Estimates, from a fitted model

For each compound: ML-estimated band gap [electronvolts]; ML-estimated volume per atom [Å³]; ML-estimated highest phonon frequency ω_max [cm⁻¹]
NdPO: 1.08 18.01 527
CsNd2Ag3Se5 (Cmcm): 1.79 27.0 200
NdIn(FeO3)2: 1.83 11.74 662
Bi$_{0.6}$Lu$_{1.4}$CdI$_2$O$_{11}$: 3.21 13.90 798
BiCu$_2$Se$_3$Tl: 0.61 23.7 210
Nd$_2$SrO$_4$: 4.87 15.91 562
Ca$_{15}$AlAsSe$_6$S$_{13}$: 2.80 23.9 381
Sr$_2$TmNbO$_6$: 3.90 13.82 801
CsBaTaS$_4$: 3.04 30.9 442
Mg$_{0.3}$Mn$_{0.7}$GeN$_2$ (Pna2$_1$, #33): 2.68 11.90 818
PdAl$_5$Sb$_8$: 0.66 25.2 314
In$_2$FeS$_{3.84}$Se$_{0.16}$: 1.39 22.2 368
Au$_{0.94}$In$_{0.06}$Cl$_3$: 1.84 26.8 382
Mg$_{0.54}$Ni$_{0.46}$O (Fm-3m, #225): 4.03 9.24 497
P$_{12}$H$_{11}$GeO$_2$: 2.61 15.39 2199
Cs$_2$NaBi$_{0.85}$As$_{0.15}$Cl$_6$: 3.16 31.6 277
NaInF4: 7.42 12.60 463
Na$_2$CdSnSe$_4$: 2.08 27.2 255
KBiP₁.₇₅Zr₀.₂₅S₆: 2.14 24.8 560
Tl$_4$Te(PbI$_4$)$_3$ (Pnma, #62): 1.75 40.5 140
TbCuO$_2$: 3.34 15.73 671
Sr$_3$Sb$_6$SeS$_{11}$: 1.62 25.7 328
GaSe$_{0.33}$Te$_{0.67}$: 1.61 27.9 294
Pt$_{0.99}$Sn$_{0.012}$Pd$_{0.068}$Se$_2$: 0.91 20.4 233